| Compound | Space group | System | Method | Formation energy [eV] |
|---|---|---|---|---|
| Bi6WO12 | #148 | neutral V_O, O-rich | ML-DFT (r2SCAN) | 3.37 |
| Al16Si8TeSe7 | #82 | neutral V_Al, Al-rich | ML-DFT (r2SCAN) | 1.97 |
| Ba2PdSi3 | #69 | neutral V_Ba, Ba-rich | ML-DFT (r2SCAN) | 3.64 |
| CaZn2MoO6 | #146 | neutral V_O, O-rich | ML-DFT (r2SCAN) | 4.14 |
| KAg2FeV2O8 | #147 | neutral v_O, O-rich | ML-r²SCAN+U | 3.78 |
| YCo2GeSi | #107 | neutral V_Y, Y-rich | ML-DFT (r2SCAN) | 4.60 |
| TiRh | #51 | neutral V_Ti, Ti-rich | ML-DFT (r2SCAN) | 1.93 |
| RbGeTe2 | #15 | neutral V_Ge, Ge-rich | ML-r²SCAN+rVV10 | 1.43 |